Output of a DFT surrogate (not calculations).

We ran ML-r²SCAN on Ru2HfSi (No. 225) and found that its electron polaron binding is 9 meV.
When Ba3RhCu (No. 11) is calculated with ML-r²SCAN, the predicted band gap with spin-orbit coupling is 0.00 eV.
When lanthanum tantalate (No. 13) is calculated with ML-r²SCAN, the highest longitudinal phonon frequency at gamma is 824 cm-1.
When LiBiTi2S6 (I4mm) is calculated with ML-HSE, the predicted least direct gap is 1.21 eV.